About these data: all values are estimated by a machine-learned model of the named method and are neither calculated nor measured. Some random noise has been added.

For the interfacial segregation energy (energy at the preferred interface site, taking the semiconductor interior as zero) of the Pb/Si(001) interface with the N_Si substitutional defect (remark: an idealized interface), surrogate DFT-r2SCAN yields -1.75 eV.
For a single arsenic atom replacing Si at the interface between ReSi and SiGe(001) (remark: an idealized interface), the segregation energy per atom (most stable interface position minus a position inside the semiconductor) at the surrogate DFT-r2SCAN level of theory is -1.4 eV.
[surrogate DFT-HSE06] The stepwise interstitial binding energy for the lithium interstitial bound to a cluster of four S substituted next to a vacancy in α-Ge (remark: all defects neutral) is about 1.3 eV.
When Sn(100)/V-terminated SrVO3(001) (cubic perovskite type) with a sheet density of 2.7e14 magnesium atoms per cm² between film and substrate (remark: not checked against measurements) is treated with surrogate DFT-r2SCAN, the relaxed adhesion energy (work per area to split the interface, minimized over which surface keeps the impurity) is about 0.6 J/m2.
Result for the molybdenum interstitial at the interface of Ni3Sn4 on Si(111) (remark: an idealized interface), surrogate DFT-r2SCAN level, segregation energy: about -2.5 eV.
With surrogate DFT-r2SCAN, the segregation energy (energy change on moving the dopant from inside the semiconductor to its most stable interface site) for substitutional zinc where V3Ge meets Si(111) (remark: an idealized interface) is -2.3 eV.
With the surrogate DFT-HSE06 functional, the complex binding energy for neutral pair from neutral constituents (positive = bound) for N on Ge's site next to vanadium on Ge's site in zinc-blende SiGe (F-43m, an ordered alloy) works out to 1.3 eV.
Going by surrogate DFT-r2SCAN, the best-site segregation energy (interface minus semiconductor interior) for substitutional carbon on the Si site at the plane of contact between Sn and Si(111) (remark: an idealized interface) should be -0.7 eV.
Based on surrogate DFT-r2SCAN, the interfacial segregation energy for boron occupying one Si site at the interface of SiGe3(001) with an overlayer of Y0.8Ta0.2O1.7 (remark: an idealized interface; a learned potential made the glass) is estimated at -0.5 eV.
The surrogate DFT-HSE06 prediction for the Eb (neutral defects, positive = bound) of a vacancy of O next to interstitial Zn in MgO (Fm-3m) is 5.1 eV.
Checked the surrogate DFT-r2SCAN relaxed work of adhesion for La2O3(0001) (A-type sesquioxide type) coated with Bi(0001), with 4.2 sulfur atoms per square nanometre at the boundary (remark: not checked against measurements) and got 0.2 J/m2.
Question: For Sr on Si's site next to interstitial Hf in 4H-SiC (P63mc), what is the association energy (energy cost of separating the pair) for neutral pair from neutral constituents in surrogate DFT-HSE06? Answer: 4.4 eV.
The binding energy (positive if they attract) (between neutral defects) that surrogate DFT-HSE06 assigns to Co_Ge–Ni_i in diamond-cubic Ge (No. 227) is 1.4 eV.
The surrogate DFT-HSE06 pair binding energy (neutral pair from neutral constituents, positive = bound) for the aluminum–nickel complex (Alᵢ–Niᵢ) in diamond-cubic germanium (Fd-3m) is 0.97 eV.
For interstitial Na next to interstitial W in HfZrO4 (Pc, an ordered alloy), the E_b (neutral pair from neutral constituents, > 0 is attractive) expected from surrogate DFT-HSE06 is 0.7 eV.
Density functional theory with surrogate DFT-r2SCAN puts the interfacial segregation energy (energy at the preferred interface site, taking the semiconductor interior as zero) for the CaSi/Si(110) heterointerface hosting interstitial tantalum (remark: an idealized interface) at about -1.2 eV.
